- KRb3RuF9 (R3), (3-2-12) surface: ML-r2SCAN ionization potential (IP) 6.13 eV
- ordered HgSe<sub>0.5</sub>S<sub>0.5</sub> (No. 156), (01-14) face: ML-r2SCAN ionization potential (IP) 5.51 eV
- AgHg<sub>2</sub>InS<sub>4</sub> (No. 111), (211) face: ML-r2SCAN+rVV10 ionization potential (IP) 5.83 eV
- Ce<sub>2</sub>TiO<sub>6</sub> (No. 15), (11-2) face: ML-r2SCAN ionization potential (IP) 6.86 eV
- Na3Ca2SbO6 (Fddd), (001) surface: ML-r2SCAN ionization potential (IP) 4.37 eV
- LiCa4YMg2S8 (C2/m), (131) surface: ML-r2SCAN ionization potential (IP) 5.26 eV
- K<sub>2</sub>NaLuH<sub>6</sub> (No. 225), (311) face: ML-r2SCAN ionization potential (IP) 4.28 eV
- LaMoO5 (P21/c), (110) surface: ML-r2SCAN ionization potential (IP) 7.10 eV
- ZnCdSbBr (No. 51), (001) face: ML-r2SCAN+rVV10 ionization potential (IP) 5.42 eV
- ordered Mg<sub>0.8</sub>Zn<sub>0.2</sub>S (No. 166), (10-14) face: ML-r2SCAN+rVV10 ionization potential (IP) 5.57 eV
- ordered SrTe<sub>0.75</sub>S<sub>0.25</sub> (No. 166), (01-18) face: ML-r2SCAN+rVV10 ionization potential (IP) 4.54 eV
- Bi<sub>4</sub>MgO<sub>8</sub> (No. 2), (001) face: ML-r2SCAN ionization potential (IP) 4.67 eV
- RbPO<sub>2</sub>F<sub>2</sub> (No. 62), (210) face: ML-r2SCAN ionization potential (IP) 7.42 eV
- BaAl<sub>2</sub>Sb<sub>2</sub>O<sub>7</sub> (No. 155), (10-11) face: ML-r2SCAN ionization potential (IP) 5.41 eV
- ZnSiN<sub>2</sub> (No. 64), (010) face: ML-r2SCAN ionization potential (IP) 5.44 eV
- CuNiSbSe<sub>3</sub> (No. 19), (012) face: ML-r2SCAN ionization potential (IP) 5.11 eV
- BaHgS<sub>2</sub> (No. 205), (100) face: ML-r2SCAN+rVV10 ionization potential (IP) 5.57 eV
- MgTi<sub>3</sub>O<sub>7</sub> (No. 11), (11-1) face: ML-r2SCAN ionization potential (IP) 7.25 eV
- WNF (No. 160), (11-20) face: ML-r2SCAN+rVV10 ionization potential (IP) 4.94 eV
- Ag<sub>2</sub>Zn<sub>2</sub>CdTe<sub>4</sub> (No. 121), (101) face: ML-r2SCAN+rVV10 ionization potential (IP) 5.37 eV
- ordered GeTe<sub>0.5</sub>Se<sub>0.5</sub> (No. 11), (11-2) face: ML-r2SCAN+rVV10 ionization potential (IP) 4.70 eV
- Sr<sub>2</sub>OBr<sub>2</sub> (No. 11), (001) face: ML-r2SCAN ionization potential (IP) 5.81 eV
- CuFeP<sub>2</sub>O<sub>7</sub> (No. 1), (3-11) face: ML-r2SCAN+U ionization potential (IP) 6.41 eV
- CrO2F2 (Cmcm), (010) surface: ML-r2SCAN ionization potential (IP) 9.18 eV